Output of a DFT surrogate for real and hypothetical materials (not simulated directly)

With ML-HSE06, we obtain for Cs3K2NaAg6Bi4 [P-3m1, trigonal] a predicted band-gap energy of 1.3 eV.
With ML-r²SCAN on a learned potential's paths, we obtain for Na vacancy diffusion in Sr2Na2SeSF2 [P4mm, tetragonal] (ion charge: 1, path: the easiest) a migration energy barrier of 0.4 eV.
Calculations on Gd3CuHgPI9Cl [C2/c, monoclinic] with ML-r²SCAN and r²SCAN+rVV10 yield an ε∞ of 5.6.
Calculations on P6/mmm AlB2(0001) on Cmmm Ta5B6(010) with ML-r²SCAN+rVV10 (remark: this method failed a lab check) yield a work of interfacial separation of 4.9 J/m2.
Calculations on a neutral missing As atom in ZrAs (zirconium monoarsenide) [Fm-3m, cubic] (As-rich) with ML-r²SCAN yield a formation energy E_f of 3.4 eV.
With ML-r²SCAN, we obtain for SnGaAs [F-43m] a predicted band-gap energy of 0.0 eV.
Calculations on NaIn4AlSe8 [P-42m, tetragonal] with ML-HSE06 yield a predicted band-gap energy of 1.8 eV.
With ML-r²SCAN, we obtain for CoRu2 [P63/mmc, hexagonal] a bulk modulus of 285 GPa.
With ML-r²SCAN, we obtain for BeN deposited on a-ZrO2 (remark: a learned potential made the glass) an unrelaxed W_sep of 3.1 J/m2.
With ML-r²SCAN, we obtain for Rb2PbGe(110) surface [Pmm2, orthorhombic] an IP of 2.1 eV.
Calculations on LuZnGaO4(01-15) surface [R3m, rhombohedral] with ML-r²SCAN yield an IP of 5.9 eV.
Calculations on the Ti (0001)/VN (001) interface with ML-r²SCAN+rVV10 (remark: this method failed a lab check) yield a work of separation (WoS) of 3.7 J/m2.
Calculations on Tl3AsSe2S(010) surface [Pmn21, orthorhombic] with ML-r²SCAN+rVV10 yield an IP of 4.6 eV.
With ML-r²SCAN, we obtain for GdPt5As [R-3, rhombohedral] a formation energy per atom of -0.7 eV per atom.
With ML-r²SCAN+rVV10 with HSE06 band edges, we obtain for Pbcn W2C(010) on P-62m CaP(10-10) (remark: this method failed a lab check) a ΦBn of 0.3 eV.
With ML-r²SCAN+rVV10, we obtain for BaNa4SrCaMgCl12 [P-1, triclinic] a predicted band-gap energy of 5.8 eV.
Calculations on CdBe2Te3 [Cc, monoclinic] with ML-r²SCAN+rVV10 yield a formation energy per atom of -0.5 eV per atom.
With ML-HSE06, we obtain for PbSnGe2Se4 [Pm, monoclinic] a predicted band-gap energy of 1.1 eV.
Calculations on the Os impurity in W at T = 700 K with ML-r²SCAN yield a ΔG_seg at grain boundaries of -1.2 eV.
Calculations on Sn5TiO8 [Cccm, orthorhombic] with ML-r²SCAN+rVV10 yield a formation energy per atom of -1.9 eV per atom.
With ML-r²SCAN, we obtain for Gd2RuGa4Sn2 [I4/mmm, tetragonal] a bulk modulus of 80 GPa.
Calculations on K10Ti3Nb6O3F30 [C2/c, monoclinic] with ML-HSE06 yield a predicted band-gap energy of 1.9 eV.
With ML-r²SCAN, we obtain for a-Ta0.93Zr0.07O2.465 (remark: a learned potential made the glass) a static relative permittivity of 20.
With ML-r²SCAN with HSE06 band edges, we obtain for antisite F on the Cs sublattice in Cs2WO2F4 [C2/c, monoclinic] (in the growth that favours it most) (remark: further charges may be stable) a formation energy ΔEf with the Fermi level at the center of the bandgap of 1.8 eV.